Calculated results with some random noise added

## baddeleyite-type HfO2, Sn–Lu complex (Sn_Hf–Lu_Hf)
approximate DFT-HSE06 results
(0/−) thermodynamic transition level above the valence band edge: 0.63 eV